Machine-learning estimates, not calculations

## 4H-SiC, As on Si's site next to interstitial Li
ML-predicted HSE06 results
complex binding energy for total charge +2: -0.39 eV